Estimates for ideal, clean interfaces

{"formula": "Re (0001)/GeO2 (0001) (quartz type) stack", "xc": "ML-estimated r²SCAN+rVV10", "remark": "this method failed a lab check: a work of adhesion's change between two substrates", "interfacial work of separation [J/m²]": 0.7}
{"formula": "V3Sb (100) on top of NaI (100)", "xc": "ML-estimated r²SCAN+rVV10", "remark": "this method failed a lab check: work of separation", "interfacial work of separation [J/m²]": 0.5}
{"formula": "WN (10-10) on top of Cu2CdSnS4 (001)", "xc": "ML-estimated r²SCAN+rVV10", "remark": "this method failed a lab check: work of separation", "interfacial work of separation [J/m²]": 0.6}
{"formula": "Fm-3m ScS(100) on Pm-3m SrHg(100)", "xc": "ML-estimated r²SCAN+rVV10", "interfacial work of separation [J/m²]": 0.9}
{"formula": "PdSb2 (100) on top of NaRhO2 (10-14)", "xc": "ML-estimated r²SCAN+rVV10", "remark": "this method failed a lab check: work of separation", "interfacial work of separation [J/m²]": 1.1}
{"formula": "Pm-3n Mo3Ge(110) on P63/mmc Tb(10-11)", "xc": "ML-estimated r²SCAN+rVV10", "interfacial work of separation [J/m²]": 3.8}
{"formula": "SrMg (110) on top of Ti2AlN (0001)", "xc": "ML-estimated r²SCAN+rVV10", "interfacial work of separation [J/m²]": 2.3}
{"formula": "Pm-3m NbRh3(110) on C2/m Hf2Te(001)", "xc": "ML-estimated r²SCAN+rVV10", "interfacial work of separation [J/m²]": 3}
{"formula": "Pd (111) on top of SrRuO3 (100)", "xc": "ML-estimated r²SCAN+rVV10", "interfacial work of separation [J/m²]": 2.3}
{"formula": "CaMg2N2 (0001) on top of BaSnO3 (100)", "xc": "ML-estimated r²SCAN+rVV10", "interfacial work of separation [J/m²]": 2}
{"formula": "ScAl3 (110) on top of Ni (111)", "xc": "ML-estimated r²SCAN+rVV10", "interfacial work of separation [J/m²]": 3.6}
{"formula": "Pb(111) on RuSi(110) (caesium chloride structure)", "xc": "ML-estimated r²SCAN+rVV10", "remark": "this method has passed no lab check, and failed one on pairs that react", "interfacial work of separation [J/m²]": 1.5}
{"formula": "TaB2 (10-11) on top of InP (110)", "xc": "ML-estimated r²SCAN+rVV10", "remark": "this method failed a lab check: work of separation", "interfacial work of separation [J/m²]": 1.5}
{"formula": "PaAs (100) on top of Co2MnSi (110)", "xc": "ML-estimated r²SCAN+rVV10", "interfacial work of separation [J/m²]": 3}
{"formula": "DyH2 (111) on top of Re (0001)", "xc": "ML-estimated r²SCAN+rVV10", "interfacial work of separation [J/m²]": 2.9}
{"formula": "LaPb3 (100) on top of Li2CeP2 (0001)", "xc": "ML-estimated r²SCAN+rVV10", "remark": "this method failed a lab check: work of separation", "interfacial work of separation [J/m²]": 0.9}